At the ML-r²SCAN level, Ta0.54Sc0.23Si0.23Ox glass (remark: a learned potential made the glass) shows a predicted band gap (tail states included) of 3.8 eV. According to ML-r²SCAN, amorphous La73Si14Y13 oxide (remark: a learned potential made the glass) has a predicted band gap (tail states included) of 4.0 eV. According to ML-HSE06, Ga–Sb–S glass (18 at.% Ga, 24 at.% Sb and 58 at.% S) (remark: a learned potential made the glass) has a predicted band gap (tail states excluded) of 2.2 eV. At the ML-HSE06 level, amorphous As28Se72 (remark: a learned potential made the glass) shows a predicted band gap (tail states excluded) of 2.2 eV. According to ML-r²SCAN+D3, Si–As–Se glass (23 at.% Si, 23 at.% As and 54 at.% Se) (remark: a learned potential made the glass) has a predicted band gap (tail states excluded) of 2.0 eV. According to ML-r²SCAN+D3, amorphous Ga23Ge4Te50S23 (remark: a learned potential made the glass) has a predicted band gap (tail states excluded) of 1.1 eV. At the ML-HSE06 level, silicon lanthanum tantalum yttrium oxynitride glass (Si0.4La0.4Ta0.16Y0.04O0.989N0.581) (remark: a learned potential made the glass) shows a predicted band gap (tail states included) of 3.9 eV. According to ML-r²SCAN+D3, Ga–Si–Te–Se glass (28 at.% Ga, 20 at.% Si, 14 at.% Te and 38 at.% Se) (remark: a learned potential made the glass) has a predicted band gap (tail states excluded) of 1.8 eV. According to ML-r²SCAN, Y0.71Si0.29Ox glass (remark: a learned potential made the glass) has a predicted band gap (tail states included) of 4.4 eV. At the ML-HSE06 level, Si–As–Te glass (29 at.% Si, 11 at.% As and 60 at.% Te) (remark: a learned potential made the glass) shows a predicted band gap (tail states excluded) of 1.7 eV. According to ML-HSE06, amorphous As56La23Y21 oxide (remark: a learned potential made the glass) has a predicted band gap (tail states included) of 4.9 eV. At the ML-HSE06 level, magnesium silicon oxynitride glass (Mg0.6Si0.4O1.298N0.068) (remark: a learned potential made the glass) shows a predicted band gap (tail states included) of 4.7 eV. According to ML-r²SCAN, titanium silicon yttrium oxynitride glass (Ti0.52Si0.42Y0.06O1.716N0.17) (remark: a learned potential made the glass) has a predicted band gap (tail states included) of 2.5 eV. At the ML-HSE06 level, amorphous Sr48Al28Si24 oxide (remark: a learned potential made the glass) shows a predicted band gap (tail states included) of 5.0 eV. At the ML-HSE06 level, Si0.72Ta0.2Ti0.08Ox glass (remark: a learned potential made the glass) shows a predicted band gap (tail states included) of 5.1 eV. According to ML-HSE06, Si–As–Te–S glass (11 at.% Si, 8 at.% As, 58 at.% Te and 23 at.% S) (remark: a learned potential made the glass) has a predicted band gap (tail states excluded) of 1.6 eV.